Surrogate-model predictions for known or invented materials (not simulated directly):

ML-r2SCAN and PBEsol+U gives triclinic Ag$_4$Tm$_3$CsTeSe$_6$ (P-1, No. 2) an ε(0) of 15.5.
ML-r2SCAN meta-GGA gives orthorhombic AgPS$_3$ (Pnma, No. 62) an ε(0) of 8.5.
ML-r2SCAN+U and HSE06 predicts that tetragonal TaPaRb$_2$O$_6$ (P4mm, No. 99) has an ε(0) of 20.2.
ML-r2SCAN meta-GGA predicts that tetragonal Ta$_4$MgCaO$_{12}$ (P4$_3$2$_1$2, No. 96) has an ε(0) of 43.1.
ML-PBEsol+U predicts that La3Ti5CuO14 (C2/m) has an ε(0) of 44.5.
ML-r2SCAN meta-GGA gives monoclinic WHfBaO$_6$ (Pc, No. 7) an ε(0) of 25.5.
ML-r2SCAN meta-GGA gives Li8CeV4O16 (R-3) an ε(0) of 11.4.
ML-r2SCAN and HSE06 gives triclinic Ir$_4$Ba$_7$O$_{19}$ (P-1, No. 2) an ε(0) of 20.1.